All results below come from a machine-learned surrogate that estimates what the named method would give; none is a calculation or measurement. Some random noise has been added.

At the surrogate HSE06 level, the total binding energy (energy released on assembling the neutral cluster from isolated neutral defects) for the vacancy-dopant cluster Bi2V in silicon is 3.9 eV.
We report the surrogate r2SCAN separation energy per unit area (after relaxation, impurity kept on the side that minimizes the energy) for the Rh(111)/Ti-ended Ti3SiC2(0001) (312 MAX structure) boundary decorated with H at 0.11 monolayer coverage (remark: not checked against measurements) as 5.22 J/m².
Property: work of separation; system: the Pd(111)/Si2N2O(110) (sinoite structure) junction incorporating 10.9 atoms of O per square nanometre (remark: not checked against measurements); surrogate r2SCAN value: about 1.9 J/m².
Checked the surrogate HSE06 binding energy (cost of moving the two defects far apart, all species neutral) for an extra W atom between lattice sites directly beside a vacancy on the Zn sublattice in zinc-blende ZnSe and got about 4.67 eV.
Our surrogate r2SCAN estimate of the interface segregation energy (referenced to the dopant inside the semiconductor, negative if the best interface site attracts it) for Ga at a site normally held by Si at the interface of SiGe(110) with an overlayer of Na (remark: an idealized interface) is about -0.10 eV.
